Estimates from a network trained on simulations (not simulated directly).

CaMgMn₂O₈Sc₂ (R3̄m)
functional: ML-r2SCAN+U
effective mass of electrons: 1.75 m0

Pr₂O₃ (praseodymium(III) oxide) (Pmma)
functional: ML-r2SCAN
effective mass of electrons: 0.70 m0

Cs₂Se₃Th (C2/m)
functional: ML-r2SCAN+rVV10
effective mass of electrons: 0.91 m0

Sr2Nb2O7 (P-1)
functional: ML-r2SCAN
effective mass of electrons: 6.2 m0

CoLa₂O₆Sc (P2₁/c)
functional: ML-r2SCAN
effective mass of electrons: 1.30 m0

As₂Na₂SrZn (P6̄m2)
functional: ML-r2SCAN
effective mass of electrons: 0.096 m0

CuSeSmTe (Pbca)
functional: ML-r2SCAN
effective mass of electrons: 0.43 m0

BiO₅SrV (P2₁/c)
functional: ML-r2SCAN
effective mass of electrons: 3.4 m0

Ca₂Cl₂HgO₂ (P1̄)
functional: ML-r2SCAN
effective mass of electrons: 0.71 m0

Bi₂CaMgSr (Cmc2₁)
functional: ML-r2SCAN+rVV10
effective mass of electrons: 0.29 m0

Ag₂In₂Mg₄S₉Si (P1)
functional: ML-r2SCAN+rVV10
effective mass of electrons: 0.51 m0

Mn2PuBiO6 (I4/m)
functional: ML-r2SCAN
effective mass of electrons: 7.1 m0

In₂Na₂P₂Se₆Te (P3̄1c)
functional: ML-r2SCAN
effective mass of electrons: 0.31 m0

Sc3SbO3 (P1)
functional: ML-r2SCAN
effective mass of electrons: 2.14 m0

Sr3Zn3CuS2O13 (R-3)
functional: ML-r2SCAN
effective mass of electrons: 8.8 m0

HfO₆WZn (P4̄2₁m)
functional: ML-r2SCAN
effective mass of electrons: 1.90 m0

Cr₄HoNa₂O₁₆Sc (I4/mmm)
functional: ML-r2SCAN
effective mass of electrons: 1.89 m0

(NH4)3Ta3O6N3H3·H2O (P21)
functional: ML-r2SCAN+rVV10
effective mass of electrons: 4.6 m0

HfO₁₀Se₂Zr (Pmc2₁)
functional: ML-r2SCAN
effective mass of electrons: 0.93 m0

wurtz-kesterite Ag₂CdS₄Sn
functional: ML-r2SCAN+rVV10
effective mass of electrons: 0.160 m0

Br₈Na₄NiV (Cmmm)
functional: ML-r2SCAN+U+rVV10
effective mass of electrons: 11.1 m0

Bi4O4Se3 (Amm2)
functional: ML-r2SCAN
effective mass of electrons: 0.35 m0

La2Te3AsS9 (Pbcn)
functional: ML-r2SCAN, without spin-orbit coupling, over all directions
effective mass of electrons: 1.38 m0

AsBaS₄Tl (P2₁/m)
functional: ML-r2SCAN+rVV10
effective mass of electrons: 0.67 m0

K₂O₁₂S₁₂Sr (Pbam)
functional: ML-r2SCAN
effective mass of electrons: 8.9 m0

Ga₄O₁₅Sc₆ (Cccm)
functional: ML-r2SCAN, without spin-orbit coupling, over all directions
effective mass of electrons: 0.66 m0

Ba₂F₉Ni₂Rb (R3m)
functional: ML-r2SCAN+U
effective mass of electrons: 12.9 m0

PbZrO₃ (PZO) (P2₁/c)
functional: ML-r2SCAN
effective mass of electrons: 0.77 m0

C₁₂H₁₈N₂O₂ (P2₁/c)
functional: ML-r2SCAN+rVV10
effective mass of electrons: 4.3 m0

F₃FrRb₂ (P1̄)
functional: ML-r2SCAN
effective mass of electrons: 0.44 m0

SmZrO2N (Pmn21)
functional: ML-r2SCAN
effective mass of electrons: 0.97 m0

F₆LiTl₃ (P2₁/c)
functional: ML-r2SCAN+rVV10
effective mass of electrons: 1.59 m0